Output of a DFT surrogate for known or invented materials (not simulated directly):

ML-r2SCAN+rVV10 with HSE06 band edges run on zinc metagermanate (0001)/silver tetrafluoroaurate (100) finished: valence band offset ΔEv (positive if lower in the substrate) = 0.2 eV
ML-r2SCAN+rVV10 run on RaSrOTe(213̄0) in #186 finished: γ_surf = 0.6 J/m2
ML-DFT-r2SCAN run on Cu₃InO(111) in #221 finished: E_vac − EF = 4.8 eV
ML-DFT-HSE06 run on TlBa₂TaO₆ in #225, neutral vacancy on the oxygen sublattice (V_O), O-rich finished: ΔEf = 2.7 eV
ML-r2SCAN+U run on Sr₂La₂MgMnO₈ in #25 (remark: without LO-TO splitting) finished: maximum zone-center phonon frequency (no LO-TO splitting) = 709 1/cm
ML-DD-RSH-CAM with spin-orbit coupling run on Rb2KScH6 in Fm-3m finished: predicted bandgap energy = 5.8 eV
ML-DD-RSH-CAM run on Al₄SiO₈ in #12, silicon-site phosphorus (P_Si) (remark: further charges may be stable) finished: (0/1+) thermodynamic transition level above the valence band edge = 6.5 eV
ML-DFT-r2SCAN run on Ni₃SeO₆ in #146, neutral vacancy on the oxygen sublattice (V_O), O-rich finished: ΔEf = 2.4 eV
ML-r2SCAN+rVV10 run on CuCd3AlTe5 in C2221 finished: electron band mass = 0.12 m_e
ML-DFT-r2SCAN run on La₂Ni₃/c-BN (001) finished: specific interface energy γi = 2.8 J/m2
ML-DFT-r2SCAN run on Mn₄Rh(101) in #87 finished: E_vac − EF = 3.7 eV
ML-r2SCAN+rVV10 with HSE06 band edges run on manganese(II) fluoride (101)/Ga₂AsP (100) [zincblende (110)] finished: valence band offset ΔEv (positive if lower in the substrate) = -2.0 eV